Machine-learning estimates for materials that may not exist:

We ran ML-r2SCAN+rVV10 on Sr₂HgAs₂ [#36] and found that its single-crystal elastic constant C66 is 34 GPa.